Estimated by a model fitted to DFT

Task: estimate the ML-estimated r2SCAN+rVV10 result for Cd2GeAs4(001) (Pnma) with a BaPd(010) (Cmcm) overlayer (remark: this method failed a lab check: work of separation).
Answer: work of separation 0.93 J/m²

Q: What does ML-estimated r2SCAN+rVV10 give for PbTe(110) (Fm-3m) with a Gd2BiO2(001) (I4/mmm) overlayer (remark: this method failed a lab check: work of separation)?
A: The work of separation is 1.48 J/m².

Q: What does ML-estimated r2SCAN+rVV10 give for MgF2(100) (P42/mnm) with a Mn2Au(001) (I4/mmm) overlayer (remark: this method failed a lab check: work of separation)?
A: The work of separation is 0.5 J/m².

Q: What does ML-estimated r2SCAN+rVV10 give for I4/mcm Ir3Si(110) on Fm-3m Ir(111)?
A: The work of separation is 5.15 J/m².

Task: estimate the ML-estimated r2SCAN+rVV10 result for Fe(110) deposited on TaB(101) (CrB type) (remark: this method has passed no lab check, and failed one on pairs that react).
Answer: work of separation 4.23 J/m²

Task: estimate the ML-estimated r2SCAN+rVV10 result for K(110) (Im-3m) with a TiGa3(112) (I4/mmm) overlayer.
Answer: work of separation 0.88 J/m²

Task: estimate the ML-estimated r2SCAN+rVV10 result for CaS(100) (Fm-3m) with a TaN(100) (Fm-3m) overlayer (remark: this method failed a lab check: work of separation).
Answer: work of separation 0.83 J/m²

Task: estimate the ML-estimated r2SCAN+rVV10 result for CuInS2(103) (I-42d) with a Zr2Si(101) (I4/mcm) overlayer (remark: this method failed a lab check: work of separation).
Answer: work of separation 2.84 J/m²

Task: estimate the ML-estimated r2SCAN+rVV10 result for Cs(110) (Im-3m) with a NbPd3(112) (I4/mmm) overlayer.
Answer: work of separation 1.17 J/m²

Q: What does ML-estimated r2SCAN+rVV10 give for Cmcm LaRh(010) on Fd-3m Si(110) (remark: this method failed a lab check: work of separation)?
A: The work of separation is 2.17 J/m².

Q: What does ML-estimated r2SCAN+rVV10 give for MoSi2(001) (I4/mmm) with a ScGe(111) (Cmcm) overlayer?
A: The work of separation is 2.29 J/m².

Q: What does ML-estimated r2SCAN+rVV10 give for ZrSi(001) (Cmcm) with a Nb5Te4(110) (I4/m) overlayer?
A: The work of separation is 1.36 J/m².

Task: estimate the ML-estimated r2SCAN+rVV10 result for Mo(100) (Im-3m) with an YH2(111) (Fm-3m) overlayer.
Answer: work of separation 2.9 J/m²

Q: What does ML-estimated r2SCAN+rVV10 give for HfTe2(0001) (P-3m1) with a TaAs(101) (I41md) overlayer?
A: The work of separation is 0.36 J/m².

Task: estimate the ML-estimated r2SCAN+rVV10 result for Fm-3m YH2(110) on Fm-3m Al(100).
Answer: work of separation 1.45 J/m²

Task: estimate the ML-estimated r2SCAN+rVV10 result for BiCuS2(001) (Pnma) with a MoP(10-10) (P-6m2) overlayer (remark: this method failed a lab check: work of separation).
Answer: work of separation 0.77 J/m²

Task: estimate the ML-estimated r2SCAN+rVV10 result for SnTe(110) (Fm-3m) with a Ba2ZrS4(001) (I4/mmm) overlayer.
Answer: work of separation 0.45 J/m²

Task: estimate the ML-estimated r2SCAN+rVV10 result for SrGeTeO6(0001) (P312) with a ZnSiO3(100) (C2/c) overlayer.
Answer: work of separation 1.94 J/m²

Q: What does ML-estimated r2SCAN+rVV10 give for La4Ti3O12(0001) (R-3) with a Pd2Si(11-21) (P-62m) overlayer (remark: this method failed a lab check: work of separation)?
A: The work of separation is 1.23 J/m².

Task: estimate the ML-estimated r2SCAN+rVV10 result for YOF(0001) (R-3m) with an In(110) (I4/mmm) overlayer (remark: this method failed a lab check: work of separation).
Answer: work of separation 0.28 J/m²

Q: What does ML-estimated r2SCAN+rVV10 give for Bi2O2Se(103) (I4/mmm) with an YPt3(110) (Pm-3m) overlayer (remark: this method failed a lab check: work of separation)?
A: The work of separation is 1.9 J/m².

Task: estimate the ML-estimated r2SCAN+rVV10 result for Na(110) deposited on TiB(210) (FeB type) (remark: this method has passed no lab check, and failed one on pairs that react).
Answer: work of separation 1.25 J/m²

Task: estimate the ML-estimated r2SCAN+rVV10 result for ScAl3(110) (Pm-3m) with a TaO2(101) (P42/mnm) overlayer.
Answer: work of separation 1.86 J/m²

Q: What does ML-estimated r2SCAN+rVV10 give for Ca2Ga2O5(010) (Ima2) with a BeSe(110) (F-43m) overlayer?
A: The work of separation is 1.79 J/m².